ML-r2SCAN with HSE06 band edges predicts that the ZnO (0001)–NiP interface (remark: this method failed a lab check) has a Schottky barrier Φ_p of 2.63 eV. ML-r2SCAN with HSE06 band edges gives the 3C-SiC (001)–NbRh interface (remark: this method failed a lab check) a Schottky barrier Φ_p of 1.62 eV. ML-r2SCAN with HSE06 band edges predicts that the α-Ga₂O₃ (0001)–Pd₂B interface (remark: this method failed a lab check) has a Schottky barrier Φ_p of 3.64 eV. ML-r2SCAN with HSE06 band edges gives Mg2Er on β-Ga2O3(100) (remark: this method failed a lab check; 4f levels left out) a Schottky barrier Φ_p of 4.23 eV. ML-r2SCAN with HSE06 band edges gives WB on β-Ga2O3(100) (remark: this method failed a lab check) a Schottky barrier Φ_p of 3.82 eV. ML-r2SCAN with HSE06 band edges gives the Si (001)–TiCu₂Al interface, with Te segregation (remark: this method failed a lab check) a Schottky barrier Φ_p of 0.86 eV. ML-r2SCAN with HSE06 band edges gives the InP (110)–BeCu interface (remark: this method failed a lab check) a Schottky barrier Φ_p of 1.07 eV. ML-r2SCAN with HSE06 band edges predicts that ScGa3 on Ga2AsP(001) (remark: this method failed a lab check) has a Schottky barrier Φ_p of 1.01 eV.